A fitted model's guesses.

Compound & Space group & Theory & Shear modulus of elasticity [GPa] \\
\hline
Ta4Ti2TlTe2S6 & Fmmm & ML-r2SCAN+rVV10 & 36.0 \\